1. melt-quenched amorphous (La2O3)0.526(Al2O3)0.228(ZrO2)0.246: ML-r2SCAN with HSE06's shift (remark: a learned potential made the glass; this method failed a lab check) estimated band gap energy by the Tauc method 5.33 eV
2. KLiZrSeS2 (#91): ML-r²SCAN (remark: without LO-TO splitting) ω_max(Γ) 395 cm^-1
3. C12H14ClNO2S (P-1): ML-r2SCAN+rVV10 formation energy -0.17 eV/atom
4. Er2O2(CN2) (#164): ML-r²SCAN (remark: without LO-TO splitting) ω_max(Γ) 2169 cm^-1
5. NiSc2S4 (#227), S hopping between interstitial positions, path: the easiest: ML-r2SCAN on a learned potential's paths migration energy 0.45 eV
6. Sr6Ti2Cr3W3O25 (#31): ML-r2SCAN+U (remark: without LO-TO splitting) ω_max(Γ) 899 cm^-1
7. GaN/Mg0.25Zn0.75O on ZnO(10−10): ML-HSE06 with spin–orbit coupling (remark: this method failed a lab check) valence-band edge of GaN above that of Mg0.25Zn0.75O 0.21 eV
8. Ag2MnInS4 (#82): ML-r²SCAN bare plasma frequency ωpl 1.90 eV
9. interface of Zn0.375Cd0.625S0.3125Se0.6875 with Ga0.5625Al0.4375As, strained to In0.875Al0.125As (110): ML-HSE06 with spin–orbit coupling (remark: this method failed a lab check) valence-band edge of Zn0.375Cd0.625S0.3125Se0.6875 above that of Al0.4375Ga0.5625As -0.93 eV
10. wurtz-stannite Cu2FeSiS4, Cu vacancy migration, ion charge: 1, path: the easiest: ML-HSE06 on a learned potential's paths migration energy 0.82 eV
11. ML HfSe2 in contact with TiSe2: ML-r2SCAN+rVV10 with HSE06 band edges (remark: this method failed a lab check) n-SBH 0.66 eV
12. amorphous Ge24In76: ML-r²SCAN (remark: a learned potential made the glass) static dielectric constant 25.7